Estimates for ideal, clean interfaces

ML-predicted r²SCAN+rVV10 run on Cu₃Au(111)/TiSi₂(010) (C54 type) (remark: this method has passed no lab check, and failed one on pairs that react) finished: W_sep = 3.02 J/m^2
ML-predicted r²SCAN+rVV10 run on film of ZrB₂(112̄0) [P6/mmm] on YNiBi(110) [F4̄3m] (remark: this method failed a lab check: work of separation) finished: W_sep = 2.54 J/m^2
ML-predicted r²SCAN+rVV10 run on film of Sr₂NBr(101̄4) [R3̄m] on CsPbBr₃(110) [Pm3̄m] finished: W_sep = 0.5 J/m^2
ML-predicted r²SCAN+rVV10 run on Cmcm Pd3Te2(110) on I41/a SrMoO4(101) (remark: this method failed a lab check: work of separation) finished: W_sep = 0.48 J/m^2
ML-predicted r²SCAN+rVV10 run on P-6m2 WN(10-12) on Pmmn Cu3Sn(100) finished: W_sep = 3.34 J/m^2
ML-predicted r²SCAN+rVV10 run on CuAu(101)/C-terminated tungsten carbide-structured WC(0001) (remark: this method has passed no lab check, and failed one on pairs that react) finished: W_sep = 3.27 J/m^2
ML-predicted r²SCAN+rVV10 run on film of K₂PtCl₆(110) [Fm3̄m] on CuCl(110) [F4̄3m] finished: W_sep = 0.24 J/m^2
ML-predicted r²SCAN+rVV10 run on C2/m BiSe2(100) on Pnnm OsP2(101) finished: W_sep = 1.54 J/m^2
ML-predicted r²SCAN+rVV10 run on Cu3Au(111) on TiSi2(010) (C49 structure) (remark: this method has passed no lab check, and failed one on pairs that react) finished: W_sep = 2.89 J/m^2
ML-predicted r²SCAN+rVV10 run on film of ThN(110) [Fm3̄m] on Al₄CO₄(110) [Cmc2₁] (remark: this method failed a lab check: work of separation) finished: W_sep = 1.45 J/m^2
ML-predicted r²SCAN+rVV10 run on film of Au(111) [Fm3̄m] on Cs₂PbCl₆(111) [Fm3̄m] (remark: this method failed a lab check: work of separation) finished: W_sep = 0.39 J/m^2
ML-predicted r²SCAN+rVV10 run on film of CuSe₂(101) [Pnnm] on Ir₂P(100) [Fm3̄m] finished: W_sep = 2.96 J/m^2
ML-predicted r²SCAN+rVV10 run on Fm-3m La(111) on Cc Cu2SiS3(010) (remark: this method failed a lab check: work of separation) finished: W_sep = 2.33 J/m^2
ML-predicted r²SCAN+rVV10 run on film of GaN(100) [F4̄3m] on KBr(100) [Fm3̄m] finished: W_sep = 0.96 J/m^2
ML-predicted r²SCAN+rVV10 run on film of Al(110) [Fm3̄m] on LaSF(101) [P4/nmm] (remark: this method failed a lab check: work of separation) finished: W_sep = 0.83 J/m^2
ML-predicted r²SCAN+rVV10 run on C2/m TaSb2(20-1) on Fm-3m Pt(100) finished: W_sep = 3.06 J/m^2